We used a machine-learned model to estimate what the named method would give for every value below; these are not calculations or measurements. Some random noise has been added.

Checked the ML-predicted r2SCAN+rVV10 impurity-modified work of separation for Pd(111)/ZrO2(001) (tetragonal zirconia structure) with 5.2 atoms/nm² of O between film and substrate (remark: this method failed a lab check: a work of adhesion's change between two substrates) and got 1.0 J/m².
For the work of separation of the Cr(110)/CaF2(111) (fluorite structure) junction incorporating F impurities at 3.9e14 cm⁻² (remark: not checked against measurements), ML-predicted r2SCAN yields 0.6 J/m².
If you need the impurity-modified work of separation for the Sn(100)/rock salt-type BaO(001) stack with a sheet density of 2.2e14 C atoms per cm² between the layers (remark: not checked against measurements), ML-predicted r2SCAN gives about 0.4 J/m2.
Our ML-predicted r2SCAN estimate of the relaxed separation work for In(101) deposited over 3.4 atoms of N per square nanometre on ZrO2(111) (baddeleyite structure) (remark: not checked against measurements) is 0.3 J/m².
Based on ML-predicted r2SCAN, the work of adhesion (energy per area to part the interface into relaxed surfaces, leaving the impurity where the energy is lower) for an overlayer of Ag(111) on rock salt-type VN(001) with H at 0.42 monolayer coverage at the buried interface (remark: not checked against measurements) is estimated at about 1.1 J/m2.
Within the ML-predicted r2SCAN approximation, the relaxed separation work for TiSi-ended Mn5Si3-type Ti5Si3(0001) covered first with Zr at a coverage of 0.56 ML and then with Cu(111) (remark: not checked against measurements) takes the value about 2.8 J/m².
With exchange and correlation described by ML-predicted r2SCAN+rVV10, the work of separation for a layer of In(101) on a substrate of TaN(110) (rock salt structure) with 8.3 N atoms per square nanometre sandwiched between them (remark: this method has passed no lab check, and failed one on pairs that react) is 0.23 J/m2.
Applied to Rh(001) in contact with LaPO4(010) (monazite structure) across an interface containing H impurities at 4.6e14 cm⁻² (remark: not checked against measurements), ML-predicted r2SCAN gives the relaxed separation work as 0.5 J/m².
The ML-predicted r2SCAN+rVV10 value of the relaxed work of adhesion for the Al3Sc(111)/Zr-ended aluminium diboride-type ZrB2(0001) interface with Ti impurities at 8.9e14 cm⁻² (remark: this method has passed no lab check, and failed one on pairs that react) is 3.6 J/m².
Within the ML-predicted r2SCAN approximation, the impurity-modified work of separation for CuPd(110) in contact with Mo2N(001) (anti-anatase structure) across an interface containing a sheet density of 6.9e14 F atoms per cm² (remark: not checked against measurements) takes the value about 1.0 J/m2.
